formula & functional & remark & Φ$_{Bn}$ [eV] \\
\hline
tetragonal CuAu(110) contact to orthorhombic CaTiO$_3$(010) & ML-r2SCAN+rVV10 with HSE06 band edges & this method failed a lab check & 0.48 \\